Please note that all values here are machine-learned estimates of the indicated method's results, not actual calculations or measurements. Some random noise has been added.

In ML-r2SCAN, the film-substrate work of separation (including relaxation, with the impurity remaining on the surface where it is more stable) associated with Au(001) bonded to baddeleyite-type HfO2(-111) with Mn impurities at 5.7e14 cm⁻² in between (remark: not checked against measurements) is 1.18 J/m².
Property: relaxed work of separation (impurity left on the energetically preferred surface); system: fluorite-type CeO2(111) coated with Sn(100), with 5.2 atoms of F per square nanometre at the boundary (remark: this method failed a lab check: a work of adhesion's change between two substrates); ML-r2SCAN+rVV10 value: about 0.94 J/m2.
The interfacial segregation energy obtained with ML-r2SCAN for the Se_Si substitutional defect at the interface of amorphous B0.9Hf0.1O1.55 on Si(001) (remark: an idealized interface; a learned potential made the glass) is -0.7 eV.
In the case of a vacancy with three Ga on neighbouring lattice sites in silicon (remark: all defects neutral), the overall binding energy from ML-HSE06 is 3.86 eV.
System: Pt(111) on B-ended aluminium diboride-type TiB2(0001) with 1/4 ML of Cl between them (remark: not checked against measurements); functional: ML-r2SCAN; work of separation (relaxed, with the impurity staying on whichever surface gives the lower energy): 0.9 J/m2.
The ML-r2SCAN value of the relaxed separation energy per unit area for Na(110) in contact with Ti-ended Ti5Si3(10-11) (Mn5Si3 structure) across an interface containing 11.5 atoms of C per square nanometre (remark: not checked against measurements) is 1.3 J/m2.
The bulk-to-interface segregation energy that ML-r2SCAN assigns to a single N atom replacing Si at the interface of WGe2 on Si(110) (remark: an idealized interface) is -2.1 eV.
The ML-HSE06 number for the stepwise interstitial binding energy of a vacant site bordered by one B in substitutional positions in Si (Fd-3m) after capturing an extra Pd atom between lattice sites (remark: all defects neutral) is 4.0 eV.
In ML-HSE06, the pair binding strength (energy by which the neutral pair lies below its separate neutral constituents) associated with vanadium at a site normally held by Si in the first coordination shell of a single S atom replacing Si in Si is 1.80 eV.
Result for interstitial Zn at the interface that SiGe(001) forms with HfMo2 (remark: an idealized interface), ML-r2SCAN level, interface segregation energy (lowest-energy interface site minus semiconductor bulk site): -2.10 eV.
If you need the association energy (energy released on pairing, with all species neutral) for the W-on-Ge substitution with an interstitial Cr atom as its nearest neighbour in SiGe, ordered as zinc blende (the real alloy is random), ML-HSE06 gives about 1.8 eV.
For one Co atom in an interstitial position attached to a vacancy with three Mg on neighbouring lattice sites in Ge (Fd-3m), the neutral-interstitial binding energy at the ML-HSE06 level of theory is 2.08 eV.
The entry for an overlayer of W(110) on HfO2(110) (polar orthorhombic hafnia structure) with 8.9 atoms of O per square nanometre at the buried interface (remark: not checked against measurements) records the ML-r2SCAN work of separation after relaxation as 1.03 J/m².
Checked the ML-r2SCAN interfacial dopant segregation energy for the Os/Si(001) interface with interstitial Cu (remark: an idealized interface) and got -1.86 eV.
The predicted neutral-pair binding energy for a pair of adjacent defects in wurtzite BeO comprising the Fe_i defect and As at a site normally held by O, using ML-HSE06, is 5.35 eV.
[ML-HSE06] The overall binding energy for the N2CV cluster in germanium (remark: all defects neutral) is about 3.4 eV.
